Surrogate-model predictions

Calculations on the cubic KZnF3(110)/tetragonal InGaAs2(001) [zincblende (100)] interface with surrogate r2SCAN+rVV10 yield a work of separation of 0.5 J/m².